A fitted model's guesses for known or invented materials:

[ML-r²SCAN] Mg3Be on amorphous Al2O3 with 7 O/nm² between them (remark: a learned potential made the glass; this method failed a lab check): gate electrode EWF = 3.3 eV
[ML-r²SCAN] V3Mo on amorphous Al2O3 with 4.5 O/nm² between them (remark: a learned potential made the glass; this method failed a lab check): gate electrode EWF = 4.2 eV
[ML-r²SCAN] Ti3Zr on amorphous ZrO2 (remark: a learned potential made the glass; this method failed a lab check): gate electrode EWF = 3.7 eV
[ML-r²SCAN] crystalline MgNb on amorphous Al2O3 with 7 O/nm² between them (remark: a learned potential made the glass; this method failed a lab check): gate electrode EWF = 3.3 eV
[ML-r²SCAN] a-Al2O3 covered by crystalline HfZrN2, interfacial oxygen 2 nm⁻² (remark: a learned potential made the glass; this method failed a lab check): gate electrode EWF = 3.9 eV
[ML-r²SCAN] Si3Pt on amorphous HfSiO4 (remark: a learned potential made the glass; this method failed a lab check): gate electrode EWF = 4.2 eV
[ML-r²SCAN] a-ZrO2 covered by crystalline HfIrC2 (remark: a learned potential made the glass; this method failed a lab check): gate electrode EWF = 4.2 eV
[ML-r²SCAN] a-ZrO2 covered by SiRu (remark: a learned potential made the glass; this method failed a lab check): gate electrode EWF = 4.1 eV